# Surrogate-model predictions for known or invented materials (not simulated directly)

compound & theory & remark & electron barrier from the first layer into the second [eV] \\
\hline
β-Al$_{0.25}$In$_{0.25}$Ga$_{1.5}$O$_3$/β-Al$_{1.25}$In$_{0.5}$Ga$_{0.25}$O$_3$ heterojunction on β-Ga$_2$O$_3$(010) & an ML model of a dielectric-dependent hybrid + SOC & this method failed a lab check & 0.4 \\